compound & space group & theory & elastic constant C33 [GPa] \\
\hline
Sc3CrIn3Co2Pt6 & P4/mmm, no. 123 & ML-DFT (r2SCAN) & 204 \\
MgCdCu4Si2Te8 & Cmm2, no. 35 & ML-DFT (r2SCAN) & 80 \\
KTiAgO5 & R3m & ML-DFT (r2SCAN) & 98 \\
Ti4CuP & P4/mcc, no. 124 & ML-DFT (r2SCAN) & 220 \\
La2Th4O11 & Cm & ML-DFT (r2SCAN) & 244 \\
Bi2SbTe3 & P-3m1 & ML-r2SCAN+rVV10 & 28 \\
TiRu5Si4 & P-4m2, no. 115 & ML-DFT (r2SCAN) & 458 \\
Co5Ir & C2/m, no. 12 & ML-DFT (r2SCAN) & 341 \\